Estimates, from a fitted model

Columns: ML-estimated compression modulus [GPa]; ML-estimated volume per atom [Å³ per atom]
PbGa₂Ge₂O₈ is 71 14.36
YMn₂O₄ is 140 11.76
Cs₂SeI₆ is 12 42.6
NaMnZn₂F₇ is 77 12.42
Pr₀.₉₇Ce₀.₀₃B₆.₂ is 170 10.03
GdV₀.₀₅Cu₀.₉₅ is 66 21.5
Ga₂PdS₄ is 38 21.1
CaAl₂(PbO₄)₂ is 100 13.67
ZrSnNi₄ is 170 13.69
NaSrMg₂F₇ is 71 12.51
Ca3.54Sc0.46Bi3 is 41 31.2
In₂.₀₈₅Se₀.₁₅S₂.₈₅ is 56 23.4
K7V5C2O20 is 30 15.39
HfNi₂Au is 180 14.40
HfBiRh is 140 21.0
YBi₂S₄Br is 43 24.8
YAgP₂ is 90 18.83
Ba₂Pd₃O₈ is 100 14.90
Y₃Si₂ is 77 24.0
Au₀.₁Pd₀.₉Te₂ is 63 24.2
CaTb2Lu2Bi2O10 is 110 14.49
HfTaZrTi is 100 20.3
FeF₁.₉₄Cl₀.₀₆ is 100 12.36
Cr2YbSi2 is 100 16.28